Neither calculated nor measured, every value below is a machine-learned model's estimate of what the named method would find. Some random noise has been added.

Property: dopant segregation energy (positive if the dopant prefers the semiconductor interior to every interface site); system: one Pd atom in an interstitial position at an interface site in the NiSi (MnP type)/Ge(001) stack (remark: an idealized interface); ML-predicted r2SCAN value: about -1.8 eV.
With the ML-predicted r2SCAN functional, the segregation energy (negative when the best interface site is more stable than a site inside the semiconductor) for the Cr/Si(001) interface with Al occupying one Si site (remark: an idealized interface) works out to -1.5 eV.
The short answer is that the ML-predicted r2SCAN interfacial dopant segregation energy for one Ga atom in place of a host Si atom at the boundary between Si(110) and a film of PdGa (remark: an idealized interface) is about -0.7 eV.
Based on ML-predicted r2SCAN, the interfacial segregation energy for S on the Ge sublattice at the buried interface of YSb-covered Ge(001) (remark: an idealized interface) is estimated at about -2.9 eV.
For the N_i defect at the interface of SiGe(001) with an overlayer of EuSi2 (remark: an idealized interface), the ML-predicted r2SCAN segregation energy per dopant atom is -3.3 eV.
For an interstitial N atom located at the SiGe(001)/Tl boundary (remark: an idealized interface), the segregation energy (dopant energy at the best interface site minus that inside the semiconductor) expected from ML-predicted r2SCAN is -1.52 eV.
Checked the ML-predicted r2SCAN best-site segregation energy for one B atom in an interstitial position at the boundary between Si(001) and a film of NbS (remark: an idealized interface) and got -3.0 eV.
Within the ML-predicted r2SCAN approximation, the interfacial dopant segregation energy for Lu5Si3 on Ge(001) with one Se atom in place of a host Ge atom at the interface (remark: an idealized interface) takes the value about -3.76 eV.
With ML-predicted r2SCAN, the segregation energy (minimum dopant energy over interface sites minus its energy within the semiconductor) for YSb on Si(001) with an interstitial Zn atom at the interface (remark: an idealized interface) is -2.2 eV.
Within ML-predicted r2SCAN, the segregation energy per dopant atom for ScNiSi on Si(001) with B at a site normally held by Si at the interface (remark: an idealized interface) comes to -0.78 eV.
ML-predicted r2SCAN | the Pd interstitial at the Si(001) face beneath a layer of La (remark: an idealized interface) | energy of segregation (dopant at the optimal interface site minus dopant in the semiconductor) | about -1.2 eV
Our ML-predicted r2SCAN estimate of the segregation energy for the O interstitial at the buried interface of Pt (fcc)-covered Ge(110) (remark: an idealized interface) is about -0.74 eV.
Q: What is the ML-predicted r2SCAN segregation energy (final minus initial energy as the dopant leaves the semiconductor interior for the best interface site) for the P_Si substitutional defect where PdGa meets Si(110) (remark: an idealized interface)? A: about -0.9 eV.
If you need the segregation energy for Mg on the Si sublattice at the buried interface of Nb3Ge-covered Si(111) (remark: an idealized interface), ML-predicted r2SCAN gives -3.7 eV.
